Output of a DFT surrogate.

We ran ML-r²SCAN on amorphous Al50Si28Sc22 oxide (remark: a learned potential made the glass) and found that its energy of formation (E_form) is -3.18 eV/atom. When Al₉Co₂Sr in P6/mmm is calculated with ML-r²SCAN, the plasma frequency is 3.40 eV. When the interface between CrB and c-BN(001) is calculated with ML-r²SCAN, the interfacial energy per unit area (γ_int) is 4.97 J/m^2. We ran ML-r²SCAN on Bi₈Te₃RuO₂₂ in P2₁/m and found that its mean linear CTE at 300 K is 8.1 ×10⁻⁶ K⁻¹.